Machine-learning estimates, not calculations

Task: estimate the ML-r²SCAN+rVV10 result for P63mc CdBr2(0001) on R-3m Bi2Te2Se(0001).
Answer: work of separation 0.2 J/m²

Q: What does ML-r²SCAN+rVV10 give for an YB4 (110)/CrB (010) stack?
A: The work of separation is 4.23 J/m².

Task: estimate the ML-r²SCAN+rVV10 result for Pm-3n Nb3Ge(100) on Im-3m K(100).
Answer: work of separation 1.1 J/m²

Q: What does ML-r²SCAN+rVV10 give for a NiTe2 (0001)/Cs2S3 (110) stack (remark: this method failed a lab check: work of separation)?
A: The work of separation is 0.27 J/m².